{"formula": "Zr0.65Mg0.3Sn0.05O1.7 glass", "xc": "ML-r²SCAN+rVV10", "remark": "a learned potential made the glass", "formation energy per atom (E_form) [eV per atom]": -3.4}
{"formula": "W0.27Si0.61N0.12 glass (1.885 g/cc)", "xc": "ML-r²SCAN+rVV10", "remark": "a learned potential made the glass", "formation energy per atom (E_form) [eV per atom]": 0.1}
{"formula": "Ga0.15As0.12Sb0.03Se0.7 glass", "xc": "ML-r²SCAN+rVV10", "remark": "a learned potential made the glass", "formation energy per atom (E_form) [eV per atom]": -0.2}
{"formula": "P0.3B0.28Si0.27Al0.15O1.935 glass", "xc": "ML-r²SCAN+rVV10", "remark": "a learned potential made the glass", "formation energy per atom (E_form) [eV per atom]": -2.7}
{"formula": "Nb0.29Zn0.26Si0.27Hf0.18O1.885 glass", "xc": "ML-r²SCAN+rVV10", "remark": "a learned potential made the glass", "formation energy per atom (E_form) [eV per atom]": -2.8}
{"formula": "P0.42Se0.54S0.04 glass", "xc": "ML-r²SCAN+rVV10", "remark": "a learned potential made the glass", "formation energy per atom (E_form) [eV per atom]": 0.0}
{"formula": "Zn0.56Ga0.23In0.21O1.22 glass", "xc": "ML-r²SCAN+rVV10", "remark": "a learned potential made the glass", "formation energy per atom (E_form) [eV per atom]": -1.7}
{"formula": "Sn0.37Te0.45Se0.18 glass", "xc": "ML-r²SCAN+rVV10", "remark": "a learned potential made the glass", "formation energy per atom (E_form) [eV per atom]": -0.1}
{"formula": "Si0.78La0.11Ti0.11O1.945 glass", "xc": "ML-r²SCAN+rVV10", "remark": "a learned potential made the glass", "formation energy per atom (E_form) [eV per atom]": -3.1}
{"formula": "glassy Ta0.56Ti0.24La0.2", "xc": "ML-r²SCAN", "remark": "a learned potential made the glass", "formation energy per atom (E_form) [eV per atom]": 0.2}
{"formula": "Si0.58Zr0.42O2 glass", "xc": "ML-r²SCAN+rVV10", "remark": "a learned potential made the glass", "formation energy per atom (E_form) [eV per atom]": -3.2}
{"formula": "Cu0.63Sb0.14N0.23 glass (3.053 g/cc)", "xc": "ML-r²SCAN+rVV10", "remark": "a learned potential made the glass", "formation energy per atom (E_form) [eV per atom]": 0.4}
{"formula": "amorphous Ge59As22S19", "xc": "ML-r²SCAN+rVV10", "remark": "a learned potential made the glass", "formation energy per atom (E_form) [eV per atom]": 0.0}
{"formula": "ZrLuOxNy glass (Zr:Lu = 89:11, O:N = 50:50)", "xc": "ML-r²SCAN+rVV10", "remark": "a learned potential made the glass", "formation energy per atom (E_form) [eV per atom]": -2.6}
{"formula": "In0.81Si0.13W0.06O1.655 glass", "xc": "ML-r²SCAN+rVV10", "remark": "a learned potential made the glass", "formation energy per atom (E_form) [eV per atom]": -2.0}
{"formula": "Hf0.52Zn0.25Y0.23O1.635 glass", "xc": "ML-r²SCAN+rVV10", "remark": "a learned potential made the glass", "formation energy per atom (E_form) [eV per atom]": -3.4}
{"formula": "amorphous Al59Ti30Ca11 oxide", "xc": "ML-r²SCAN+rVV10", "remark": "a learned potential made the glass", "formation energy per atom (E_form) [eV per atom]": -3.3}
{"formula": "amorphous P48Fe31B21", "xc": "ML-r²SCAN", "remark": "a learned potential made the glass", "formation energy per atom (E_form) [eV per atom]": -0.1}
{"formula": "Al0.64Hf0.17La0.12Nb0.07O1.655 glass", "xc": "ML-r²SCAN+rVV10", "remark": "a learned potential made the glass", "formation energy per atom (E_form) [eV per atom]": -3.4}
{"formula": "amorphous Te66La34 oxide", "xc": "ML-r²SCAN+rVV10", "remark": "a learned potential made the glass", "formation energy per atom (E_form) [eV per atom]": -2.0}
{"formula": "La0.45Ta0.43Si0.12O1.99 glass", "xc": "ML-r²SCAN+rVV10", "remark": "a learned potential made the glass", "formation energy per atom (E_form) [eV per atom]": -3.4}
{"formula": "Al0.86Na0.14O1.36 glass", "xc": "ML-r²SCAN+rVV10", "remark": "a learned potential made the glass", "formation energy per atom (E_form) [eV per atom]": -3.1}
{"formula": "amorphous B66Pd34 oxide", "xc": "ML-r²SCAN+rVV10", "remark": "a learned potential made the glass", "formation energy per atom (E_form) [eV per atom]": -1.9}
{"formula": "ZnAlScOxNy glass (Zn:Al:Sc = 74:18:8, O:N = 80:20)", "xc": "ML-r²SCAN+rVV10", "remark": "a learned potential made the glass", "formation energy per atom (E_form) [eV per atom]": -1.8}